Estimates, from a fitted model

Columns: ML-estimated volume per atom V₀ [Å³ per atom]; ML-estimated room-temperature thermal conductivity [W/m·K]
Ag<sub>10</sub>Ge<sub>3</sub> | 16.91, 43
Cs3In2As3 | 36.6, 1.1
Tm<sub>9</sub>Mn<sub>4</sub>Bi<sub>9</sub> | 27.4, 1.9
ErSnCu<sub>2</sub> (Fm-3m, cubic) | 17.87, 30
TbH<sub>5</sub>S<sub>2</sub>O<sub>8</sub> | 10.76, 1.3
NaSrPd<sub>2</sub>F<sub>7</sub> | 14.40, 1.5
Br<sub>0.16</sub>H<sub>0.92</sub>I<sub>1.84</sub>La | 30.6, 1.6
Pd<sub>2</sub>AsClO<sub>4</sub> (P2<sub>1</sub>/m, monoclinic) | 15.32, 6.1
Hf<sub>5</sub>AgC<sub>3</sub>SIN | 16.31, 10
Ag2Ti2Si2O9 (Pbcn) | 11.66, 1.7
Cu<sub>5</sub>B<sub>2</sub>Pt<sub>5</sub> | 12.51, 40
CsDy<sub>2</sub>Cu<sub>3</sub>O<sub>5</sub> (Cmcm, orthorhombic) | 16.75, 1.8
Ba2Ca(YbO3)2 | 16.01, 2.5
Fe<sub>8</sub>RuS<sub>8</sub> | 15.28, 3.1
Hg<sub>41</sub>Ir<sub>8</sub> (R-3, rhombohedral) | 22.3, 11
GeH<sub>12</sub>C<sub>6</sub>Se<sub>2</sub>Br<sub>2</sub> | 13.21, 1.7
AgAlH4 | 11.59, 2.3
BaCuAs<sub>4</sub>SeO<sub>12</sub> | 14.38, 2.1
Rb<sub>4</sub>As<sub>3</sub>Se<sub>14</sub> | 31.1, 0.74
SP<sub>2</sub>H<sub>2</sub>CO<sub>9</sub> (Pna2<sub>1</sub>, orthorhombic) | 11.90, 1.7
La<sub>2.94</sub>Gd<sub>0.06</sub>AlVS<sub>7</sub> | 22.4, 1.1
Na<sub>4</sub>Sb<sub>2</sub>Zn | 31.4, 1.6
HoAgAs2 | 20.1, 17
NiGa<sub>2</sub>Si<sub>2</sub>O<sub>7</sub>F<sub>2</sub> | 10.95, 3.5
Co<sub>6</sub>Si<sub>6</sub>HgMoO<sub>25</sub> | 12.44, 3.2
V<sub>2</sub>Cu<sub>5</sub> | 12.44, 25
K<sub>3</sub>BN<sub>2</sub> | 19.65, 2.5
CsK<sub>4</sub>CuPt<sub>2</sub>Br<sub>11</sub> | 31.8, 0.54
NaDyP2O6 | 13.10, 1.9
Cs<sub>4</sub>GeSb<sub>6</sub> | 42.8, 0.60
Eu<sub>2</sub>H<sub>2</sub>Mo<sub>3</sub>O<sub>17</sub>S<sub>2</sub> (P2<sub>1</sub>/m, monoclinic) | 12.91, 2.6
Ca<sub>5</sub>Dy<sub>8</sub>Zn<sub>4</sub>PtO<sub>23</sub> | 12.62, 1.7